Predictions of a model fitted to DFT for real and hypothetical materials (not first-principles results)

- La2OSe2 (P21/c), (001) surface, from the bulk band edges: ML-DFT-r2SCAN IP 5.5 eV
- BeSiN2(010)/zinc-blende TlSb(100): ML-r²SCAN+rVV10 with HSE06 band edges valence band offset of BeSiN2 with respect to TlSb -2.9 eV
- K2CuVTe4 (#70): ML-DFT-r2SCAN G 7 GPa
- Ni3Sn4(100)/Ga2Te5(100) interface, fit 3: ML-r²SCAN+rVV10 with HSE06 band edges (remark: this method failed a lab check) electron barrier height 0.9 eV
- Cu2ZnSiTe2Se2 (C2): ML-DFT-r2SCAN ion-clamped dielectric constant 10
- junction between InP and Al0.875Ga0.125As0.4375Sb0.5625 grown on InAs0.125P0.875(110): ML-HSE06 + spin-orbit coupling (remark: this method failed a lab check) conduction band offset of Al0.875Ga0.125As0.4375Sb0.5625 with respect to InP 0.7 eV
- Ca3Cu3Ni5Ge4 (P4/mmm): ML-DFT-r2SCAN estimated energy band gap 0.0 eV
- Co(OH)2Cl·2H2O (#15): ML-r²SCAN+rVV10 estimated energy band gap 1.8 eV
- Mg4Ta2WAu5 (#194): ML-DFT-r2SCAN ΔH_f -0.3 eV atom⁻¹
- Al(110) contact to 1L-WSSe (Se side down): ML-r²SCAN+rVV10 with HSE06 band edges (remark: this method failed a lab check) electron barrier height 0.7 eV
- C6H8CdClO3P (C2/c): ML-r²SCAN+rVV10 hole mass 5 mₑ
- CuV2O6 (C2/m): ML-r²SCAN and HSE06 ε(0) 14
- Ni44Co25P19Ta12 glass: ML-DFT-r2SCAN (remark: a learned potential made the glass) ρ 9.8 g/cm3
- SrLa2Si3O10 (#2), O self-interstitial: ML-r²SCAN with HSE06 band edges (remark: further charges may be stable) (0/+1) level relative to the valence band maximum 1.1 eV
- YIn3O6 (#206), migration of the O vacancy, ion charge: -2, path: the easiest: ML-HSE06 on a learned potential's paths migration energy 0.8 eV
- BiSF (P3m1): ML-r²SCAN+rVV10 G 23 GPa
- amorphous Mg0.59Si0.41OxNy (N/(N+O) = 0.73): ML-DFT-r2SCAN (remark: a learned potential made the glass) static relative permittivity ε_r 10
- Si with an a-Ti0.7Sc0.3O1.85 overlayer: ML-r²SCAN with hybrid band edges (remark: a learned potential made the glass; this method failed a lab check) conduction band offset of Ti0.7Sc0.3O1.85 with respect to Si 0.3 eV
- (111) NiAuZn2 surface (#123): an ML model of the study of adsorption in HSE06+D4 (starting from r²SCAN's structures) E_ads(H) from HSE06+D4 -0.4 eV
- IrTe2 deposited on InP(110): ML-DFT-r2SCAN interfacial energy per unit area (γ_int) 0.6 J m⁻²
- Pd2Si(11-21)/La2Zr2O7(110) interface: ML-r²SCAN+rVV10 with HSE06 band edges (remark: this method failed a lab check) electron barrier height 2.2 eV
- FeGa2 (I4/mcm), (101) surface: ML-DFT-r2SCAN ΔE_F* (r2SCAN) -0.8 eV
- Al2Ga2NiPd (R3m): ML-DFT-r2SCAN ΔH_f -0.5 eV atom⁻¹
- Li7Ca4Ti7Ga3Si8 (#156): ML-DFT-r2SCAN Drude plasma energy ħΩ_p 1.5 eV